Estimated by a model fitted to DFT

crystal  functional  remark  result
Be(0001) on TaB(101) (CrB structure)  ML-estimated r²SCAN+rVV10  this method has passed no lab check, and failed one on pairs that react  ideal work of separation (W_sep) 3.35 J m⁻²
orthorhombic TiGe₂(111)/tetragonal Gd₂BiO₂(001)  ML-estimated r²SCAN+rVV10  -  separation work 2.15 J m⁻²